Calculated results with some random noise added

With approximate HSE06, we obtain for the Te-on-Si substitution directly beside the C_Si substitutional defect in silicon a E_B (neutral) of 0.92 eV.